# ML estimates

formula	symmetry	system	functional	remark	result
tetragonal ZnGa2Te4	I-42m	at a temperature of 300 K	ML-r2SCAN+rVV10	-	c-axis phonon thermal conductivity kph 5.9 W/m-K
cubic Cs2RbFeF6	Fm-3m	-	ML-r2SCAN+U and HSE06	-	ionic permittivity 5.7
interface of In0.375Ga0.625As with In0.4375Al0.3125Ga0.25P grown on GaAs(001)	-	-	ML-HSE06 + SOC	-	predicted band gap Eg of In0.375Ga0.625As 0.81 eV
tetragonal Ca5MgNi4	P4/mmm	-	ML-DFT (r2SCAN)	-	longitudinal sound velocity 4.52 km/s
monoclinic NaCO2F	P21/m	-	ML-r2SCAN shifted to the HSE06 gap	-	n at 589 nm 1.47
melt-quenched amorphous antimony-selenium (42 at.% Sb and 58 at.% Se)	-	-	ML-r2SCAN+rVV10	a learned potential made the glass	average bond distance 2.657 Å
triclinic B12H10Br3N2Se	P-1	-	ML-r2SCAN+rVV10	-	elastic stiffness constant C11 26 GPa
monoclinic Ba4ErO	P2/m	-	ML-r2SCAN+rVV10	-	lightness in the CIE L*a*b* color space 74.6